Surrogate-model predictions for possibly hypothetical materials (not simulated directly).

ML-r²SCAN predicts that Nb16V16WGe12Si3 in I-43m has a density of states at the Fermi level of 0.6 per eV per atom.
ML-r²SCAN predicts that Ti6V8Ga3Pt6 in Pbam, #55 has a density of states at the Fermi level of 0.49 per eV per atom.